| Crystal | Symmetry | System | Method | Remark | Result |
|---|---|---|---|---|---|
| K<sub>5</sub>(O<sub>2</sub>)Br<sub>3</sub> | P4/mmm | (001)-oriented surface | ML-r2SCAN meta-GGA | - | ionization potential 3.00 eV |
| Zr<sub>2</sub>Ti<sub>3</sub>AsP<sub>2</sub> | I4mm | - | ML-r2SCAN meta-GGA | - | bulk modulus 151 GPa |
| a-Sc<sub>19.5</sub>Si<sub>14.3</sub>Sr<sub>1.9</sub>Y<sub>1.9</sub>O<sub>62.5</sub> | - | - | an ML model of a learned potential | - | density 3.37 g/cm³ |
| LaNi<sub>3</sub> deposited on SiGe(100) | - | - | ML-r2SCAN with HSE06 band edges | this method failed a lab check | electron barrier 0.45 eV |
| KRbGa<sub>2</sub>Te<sub>2</sub> | R-3m | - | ML-rev-vdW-DF2 | - | estimated band gap 0.53 eV |
| Pt<sub>2</sub>Ag<sub>8</sub>Au | C2/m | - | ML-DFT-LDA | - | shear modulus 44.8 GPa |
| Au | - | Cr at infinite dilution | ML-r2SCAN meta-GGA | - | heat of solution from its element -0.25 eV |
| a-CrNbH (atomic ratio Cr:Nb:H = 85:4:11, 2.959 g/cc) | - | - | ML-r2SCAN+rVV10 | a learned potential made the glass | Young's modulus 249 GPa |
| a-Si<sub>21.7</sub>Lu<sub>13.9</sub>O<sub>64.3</sub> | - | - | ML-r2SCAN with HSE06's shift | a learned potential made the glass; this method failed a lab check | estimated Tauc gap 6.26 eV |
| Ta(110) on Nb2C(01−12) (anti-CdI2 structure) | - | - | ML-r2SCAN+rVV10 | this method failed a lab check | work of separation 4.17 J/m² |
| Pd<sub>2</sub>SnAs | P2<sub>1</sub>/c | (010)-oriented surface | ML-RPBE | - | adsorption energy of CO by RPBE -0.45 eV |
| Ag<sub>2</sub>HgGeS<sub>4</sub> | Pmn2<sub>1</sub> | - | ML-HSE06 hybrid DFT | - | estimated band gap 1.33 eV |
| Rh(111) in contact with B-ended Mo<sub>2</sub>B(001) (CuAl2 type) | - | - | ML-r2SCAN+rVV10 | this method failed a lab check | work of separation 5.03 J/m² |
| amorphous Hf<sub>0.5</sub>Si<sub>0.5</sub>O<sub>1.45</sub>N<sub>0.36</sub> on a WSe<sub>2</sub> monolayer substrate | - | - | ML-r2SCAN with hybrid band edges | a learned potential made the glass; this method failed a lab check | electron barrier 1.46 eV |
| Ti<sub>2</sub>In<sub>2</sub>GaSiNi | C2/m | - | ML-r2SCAN meta-GGA | - | formation energy -0.42 eV/atom |
| Mg4BeSi10O25 | Ccc2 | - | ML-r2SCAN meta-GGA | - | shear modulus 40.3 GPa |
| Gd<sub>3</sub>Si<sub>5</sub> deposited on SiGe(100) | - | - | ML-r2SCAN with HSE06 band edges | this method failed a lab check; 4f levels left out | electron barrier 0.44 eV |
| amorphous GeO<sub>0.73</sub>N<sub>0.18</sub> on a WSe<sub>2</sub> monolayer substrate | - | - | ML-r2SCAN with hybrid band edges | a learned potential made the glass; this method failed a lab check | electron barrier 0.32 eV |
| a-Si<sub>18.1</sub>Ta<sub>13.1</sub>O<sub>68.8</sub> | - | - | ML-r2SCAN with HSE06's shift | a learned potential made the glass; this method failed a lab check | estimated Tauc gap 5.18 eV |
| body-centered cubic Mo(100)/α-V<sub>3</sub>S(110) | - | - | ML-r2SCAN+rVV10 | this method failed a lab check | work of separation 4.71 J/m² |
| CaIrO3-type ZnGeO<sub>3</sub> | - | (021)-oriented surface, from the bulk band edges | ML-HSE06 hybrid DFT | - | ionization potential 8.95 eV |
| La2Pt | Fm-3m | - | ML-r2SCAN meta-GGA | - | plasma frequency 3.84 eV |
| Na<sub>3</sub>Ca<sub>4</sub>(PO<sub>4</sub>)<sub>3</sub>(TeO<sub>3</sub>) | P6<sub>3</sub> | - | ML-HSE06 hybrid DFT | - | estimated band gap 5.98 eV |
| Pnnm CrB4(100) on F-43m AlAs(110) | - | - | ML-r2SCAN+rVV10 with HSE06 band edges | this method failed a lab check | electron barrier 0.96 eV |